Rough figures, taken from calculations and perturbed at random

baddeleyite-type hafnia, substitutional N impurity at the O site complexed with a substitutional Ti impurity at the Hf site; approximate HSE06; binding energy (positive if they attract) (N_O(+2) + Ti_Hf(0) → N_O–Ti_Hf(+2)): 0.38 eV